{"compound": "Al0.0625Ga0.9375As0.3125P0.6875/In0.0625Al0.875Ga0.0625As0.8125Sb0.1875 heterojunction grown on GaAs(001)", "method": "ML-HSE06+SOC", "remark": "this method failed a lab check", "barrier height for holes going from Al0.0625Ga0.9375As0.3125P0.6875 to In0.0625Al0.875Ga0.0625As0.8125Sb0.1875 [eV]": -0.12}
{"compound": "AlAs0.125P0.8125Sb0.0625/Si0.78125Ge0.21875 heterojunction grown on Ge(110)", "method": "ML-HSE06+SOC", "remark": "this method failed a lab check", "barrier height for holes going from AlAs0.125P0.8125Sb0.0625 to Si0.78125Ge0.21875 [eV]": -0.69}
{"compound": "GaAs0.4375Sb0.5625/In0.875Ga0.125P on In0.25Al0.75As(001)", "method": "ML-HSE06+SOC", "remark": "this method failed a lab check", "barrier height for holes going from GaAs0.4375Sb0.5625 to In0.875Ga0.125P [eV]": 0.98}
{"compound": "In0.375Al0.625P/In0.3125Al0.6875As0.9375P0.0625 heterojunction grown on InP(001)", "method": "ML-HSE06+SOC", "remark": "this method failed a lab check", "barrier height for holes going from In0.375Al0.625P to In0.3125Al0.6875As0.9375P0.0625 [eV]": -0.24}
{"compound": "Ge0.9375Sn0.0625/Si heterojunction grown on GaAs(110)", "method": "ML-HSE06+SOC", "remark": "this method failed a lab check", "barrier height for holes going from Ge0.9375Sn0.0625 to Si [eV]": 0.75}
{"compound": "In0.4375Ga0.5625As/In0.4375Ga0.5625As0.5625P0.4375 on InP(001)", "method": "ML-HSE06+SOC", "remark": "this method failed a lab check", "barrier height for holes going from In0.4375Ga0.5625As to In0.4375Ga0.5625As0.5625P0.4375 [eV]": 0.09}
{"compound": "CdTe/Zn0.5Cd0.5S0.1875Se0.375Te0.4375 heterojunction grown on InP(001)", "method": "ML-HSE06+SOC", "remark": "this method failed a lab check", "barrier height for holes going from CdTe to Zn0.5Cd0.5S0.1875Se0.375Te0.4375 [eV]": 0.66}
{"compound": "Hg0.25Zn0.75Te/In0.75Al0.1875Ga0.0625As heterojunction grown on In0.375Al0.625As(001)", "method": "ML-HSE06+SOC", "remark": "this method failed a lab check", "barrier height for holes going from Hg0.25Zn0.75Te to In0.75Al0.1875Ga0.0625As [eV]": 0.42}
{"compound": "InP/AlAs heterojunction grown on GaP(001)", "method": "ML-HSE06+SOC", "remark": "this method failed a lab check", "barrier height for holes going from InP to AlAs [eV]": 0.25}
{"compound": "In0.6875Ga0.3125As/In0.75Ga0.25As0.125Sb0.875 heterojunction grown on InAs(001)", "method": "ML-HSE06+SOC", "remark": "this method failed a lab check", "barrier height for holes going from In0.6875Ga0.3125As to In0.75Ga0.25As0.125Sb0.875 [eV]": -0.67}
{"compound": "GaAs0.5625P0.4375/Al0.125Ga0.875P on GaP(001)", "method": "ML-HSE06+SOC", "remark": "this method failed a lab check", "barrier height for holes going from GaAs0.5625P0.4375 to Al0.125Ga0.875P [eV]": 0.52}
{"compound": "Si0.21875Ge0.78125/Si0.5Ge0.5 on Ge0.90625Sn0.09375(001)", "method": "ML-HSE06+SOC", "remark": "this method failed a lab check", "barrier height for holes going from Si0.21875Ge0.78125 to Si0.5Ge0.5 [eV]": 0.14}
{"compound": "GaAs/In0.25Ga0.75As0.9375Sb0.0625 heterojunction grown on GaAs(001)", "method": "ML-HSE06+SOC", "remark": "this method failed a lab check", "barrier height for holes going from GaAs to In0.25Ga0.75As0.9375Sb0.0625 [eV]": -0.23}
{"compound": "In0.3125Ga0.6875As/Al0.875Ga0.125As0.625Sb0.375 heterojunction grown on InP(001)", "method": "ML-HSE06+SOC", "remark": "this method failed a lab check", "barrier height for holes going from In0.3125Ga0.6875As to Al0.875Ga0.125As0.625Sb0.375 [eV]": 0.12}
{"compound": "In0.5625Al0.25Ga0.1875As/GaAs heterojunction grown on InP(110)", "method": "ML-HSE06+SOC", "remark": "this method failed a lab check", "barrier height for holes going from In0.5625Al0.25Ga0.1875As to GaAs [eV]": -0.25}
{"compound": "In0.125Ga0.875Sb/MgS0.375Te0.625 on InP(001)", "method": "ML-HSE06+SOC", "remark": "this method failed a lab check", "barrier height for holes going from In0.125Ga0.875Sb to MgS0.375Te0.625 [eV]": 1.68}
{"compound": "Hg0.125Zn0.875S0.1875Se0.8125/GaAs0.6875P0.3125 heterojunction grown on GaAs(001)", "method": "ML-HSE06+SOC", "remark": "this method failed a lab check", "barrier height for holes going from Hg0.125Zn0.875S0.1875Se0.8125 to GaAs0.6875P0.3125 [eV]": -0.71}
{"compound": "In0.125Al0.8125Ga0.0625N/In0.125Ga0.875N on GaN(0001)", "method": "ML-HSE06+SOC", "remark": "this method failed a lab check", "barrier height for holes going from In0.125Al0.8125Ga0.0625N to In0.125Ga0.875N [eV]": -0.57}
{"compound": "In0.8125Al0.1875As/In0.0625Al0.9375As0.5625Sb0.4375 heterojunction grown on InAs(001)", "method": "ML-HSE06+SOC", "remark": "this method failed a lab check", "barrier height for holes going from In0.8125Al0.1875As to In0.0625Al0.9375As0.5625Sb0.4375 [eV]": -0.09}
{"compound": "In0.3125Ga0.6875As/In0.3125Al0.25Ga0.4375As heterojunction grown on InAs(001)", "method": "ML-HSE06+SOC", "remark": "this method failed a lab check", "barrier height for holes going from In0.3125Ga0.6875As to In0.3125Al0.25Ga0.4375As [eV]": 0.13}
{"compound": "In0.5Ga0.5As/MgSe0.25Te0.75 heterojunction grown on GaSb(001)", "method": "ML-HSE06+SOC", "remark": "this method failed a lab check", "barrier height for holes going from In0.5Ga0.5As to MgSe0.25Te0.75 [eV]": 0.91}
{"compound": "Ge/Al0.0625Ga0.9375As0.4375Sb0.5625 on InP(001)", "method": "ML-HSE06+SOC", "remark": "this method failed a lab check", "barrier height for holes going from Ge to Al0.0625Ga0.9375As0.4375Sb0.5625 [eV]": 0.28}
{"compound": "Si0.375Ge0.59375Sn0.03125/Ge heterojunction grown on Ge(110)", "method": "ML-HSE06+SOC", "remark": "this method failed a lab check", "barrier height for holes going from Si0.375Ge0.59375Sn0.03125 to Ge [eV]": -0.21}
{"compound": "In0.3125Al0.6875As0.375P0.625/Zn0.25Cd0.1875Mg0.5625S heterojunction grown on GaAs(001)", "method": "ML-HSE06+SOC", "remark": "this method failed a lab check", "barrier height for holes going from In0.3125Al0.6875As0.375P0.625 to Zn0.25Cd0.1875Mg0.5625S [eV]": 1.55}